Estimated by a model fitted to DFT

Ag₃Sn(100)/YB₂(112̄0) by ML-predicted r2SCAN+rVV10 => work of separation 1.96 J/m²
NiAl(110)/rock salt-structured LiF(001) interface by ML-predicted r2SCAN+rVV10 (remark: this method failed a lab check: a work of adhesion's change between two substrates) => work of separation 0.37 J/m²
Fd-3m LaMg2(100) on P63/mmc Na3Sb(0001) by ML-predicted r2SCAN+rVV10 (remark: this method failed a lab check: work of separation) => work of separation 0.87 J/m²
CuAu(101)/Ca-terminated orthorhombic perovskite-structured CaSnO₃(010) interface by ML-predicted r2SCAN+rVV10 (remark: this method failed a lab check: a work of adhesion's change between two substrates) => work of separation 0.93 J/m²
MgO(100)/MgNb₂O₆(100) by ML-predicted r2SCAN+rVV10 => work of separation 1.13 J/m²
Nb(110)/LiGa(111) by ML-predicted r2SCAN+rVV10 => work of separation 2.14 J/m²
YZn(100)/UO₂F₂(0001) by ML-predicted r2SCAN+rVV10 (remark: this method failed a lab check: work of separation) => work of separation 2.52 J/m²
YGe₃(010)/Nb₃Te(100) by ML-predicted r2SCAN+rVV10 => work of separation 3.27 J/m²
CdTe(110)/TiS₃(101̄) by ML-predicted r2SCAN+rVV10 => work of separation 0.32 J/m²
SrO(100)/LiO(0001) by ML-predicted r2SCAN+rVV10 => work of separation 1.15 J/m²
TiRu(100)/LiGa(111) by ML-predicted r2SCAN+rVV10 => work of separation 2.87 J/m²
cubic La(111)/hexagonal MoTe₂(0001) by ML-predicted r2SCAN+rVV10 (remark: this method failed a lab check: work of separation) => work of separation 1.43 J/m²
AlB2-type YSi₂(101̄0)/MgAl₂O₄(110) by ML-predicted r2SCAN+rVV10 (remark: this method failed a lab check: work of separation) => work of separation 0.96 J/m²
ZnTe(110)/ZnP₂(001) by ML-predicted r2SCAN+rVV10 => work of separation 0.29 J/m²
Ca₃WO₆(101̄)/CsPbCl₃(110) by ML-predicted r2SCAN+rVV10 => work of separation 1.05 J/m²
WB(001)/PdSb₂(100) by ML-predicted r2SCAN+rVV10 => work of separation 1.98 J/m²
ScPt₃(111)/SrTl(111) by ML-predicted r2SCAN+rVV10 => work of separation 2.73 J/m²
VH₂(111)/K₃As(0001) by ML-predicted r2SCAN+rVV10 (remark: this method failed a lab check: work of separation) => work of separation 0.56 J/m²
Ta₅Si₃(110)/CuTe(001) by ML-predicted r2SCAN+rVV10 => work of separation 1.81 J/m²
TiAl(101) on Ta2C(01−11) (anti-CdI2 structure) by ML-predicted r2SCAN+rVV10 (remark: this method has passed no lab check, and failed one on pairs that react) => work of separation 3.86 J/m²
Pt(001) on CaCO3(10−14) (calcite structure) by ML-predicted r2SCAN+rVV10 (remark: this method failed a lab check: a work of adhesion's change between two substrates) => work of separation 0.78 J/m²
CuAu(101)/O-terminated delafossite-structured PtCoO₂(0001) interface by ML-predicted r2SCAN+rVV10 (remark: this method has passed no lab check, and failed one on pairs that react) => work of separation 2.64 J/m²
P42/mnm CrO2(100) on I4/mcm Co2B(110) by ML-predicted r2SCAN+rVV10 => work of separation 2.31 J/m²
KBr(100)/CdTe(100) by ML-predicted r2SCAN+rVV10 => work of separation 0.31 J/m²
RuAs₂(010)/BiInO₃(010) by ML-predicted r2SCAN+rVV10 => work of separation 1.06 J/m²
BaCu₄S₃(010)/CaWO₄(001) by ML-predicted r2SCAN+rVV10 => work of separation 0.48 J/m²
Bi(0001)/MnPt(110) by ML-predicted r2SCAN+rVV10 => work of separation 1.41 J/m²
AlP(110)/BaF₂(110) by ML-predicted r2SCAN+rVV10 => work of separation 0.85 J/m²
Ce(001)/C(110) (diamond type) interface by ML-predicted r2SCAN+rVV10 (remark: this method failed its lab check) => work of separation 4.3 J/m²
Fm-3m Al(100) on P63/mmc La(0001) by ML-predicted r2SCAN+rVV10 => work of separation 2.25 J/m²
Pd₇Se₄(110)/ZnGeP₂(101) by ML-predicted r2SCAN+rVV10 (remark: this method failed a lab check: work of separation) => work of separation 1.77 J/m²
CuZn(110)/CuAl2-structured Ta₂Si(112) interface by ML-predicted r2SCAN+rVV10 (remark: this method has passed no lab check, and failed one on pairs that react) => work of separation 3.18 J/m²